formula & symmetry & method & valence-band separation E$_{v1}$ − E$_{v2}$ [eV] \\
\hline
C$_8$H$_{16}$I$_2$O$_2$Ge & C2/c, no. 15 & ML-r2SCAN+rVV10 & 0.006 \\
Cs7ZnS12 & C2 & ML-r2SCAN+rVV10 & 0.033 \\
ZnSrPF & P4/nmm, no. 129 & ML-r²SCAN & 0.000 \\
YSCl & P6$_3$/mmc, no. 194 & ML-r²SCAN & 0.035 \\
MgDy$_2$S$_4$ & Cmc2$_1$, no. 36 & ML-r²SCAN & 0.122 \\
Cr$_4$InGe$_2$AuS$_{11}$ & P1, no. 1 & ML-r²SCAN & 0.172 \\
HgTl$_2$ScAt$_4$Br$_2$ & P2$_1$, no. 4 & ML-r2SCAN+rVV10 & 0.290 \\
GdK$_3$F$_6$ & P2$_1$/c, no. 14 & ML-r²SCAN & 0.000 \\
Zn$_4$RbAs$_3$ & P4/mmm, no. 123 & ML-r²SCAN & 0.000 \\
PuPtS$_4$ & P2/m, no. 10 & ML-r2SCAN+rVV10 & 0.226 \\
C$_{11}$H$_{18}$N$_4$O$_5$SZn & P$\bar{1}$, no. 2 & ML-r2SCAN+rVV10 & 0.045 \\
La3Mg2Mn3H4Cl16 & P41 & ML-r2SCAN+rVV10 & 0.000 \\
RbDyMo2O8 & Pbcn & ML-r²SCAN & 0.000 \\
Ga$_2$YLuBa$_4$O$_{10}$ & P$\bar{1}$, no. 2 & ML-r²SCAN & 0.001 \\
LiHgInTe3 & Cm & ML-r2SCAN+rVV10 & 0.055 \\
HfIr$_4$Sn$_5$O$_{15}$ & Cm, no. 8 & ML-r²SCAN & 0.248 \\